# Values estimated by a neural network for known or invented materials (not simulated directly)

Al<sub>3</sub>SbTe<sub>2</sub>Se (space group Pca2<sub>1</sub>), fluorine incorporated on the selenium sublattice / ML-HSE06 (remark: further charges may be stable) / transition level above valence band (0/-1) 1.2 eV
B2 YbIn(110)/orthorhombic LaRh(010) / ML-r2SCAN+rVV10 (remark: this method failed a lab check) / work of separation 1.7 J/m²
barium calcium zinc selenide (BaCaZnSe<sub>3</sub>) (space group Cmcm) / ML-HSE06 / electronic permittivity 5.3
Ca<sub>3</sub>SiN<sub>3</sub> (space group R-3) / ML-r2SCAN / mean electron mass 0.8 m_e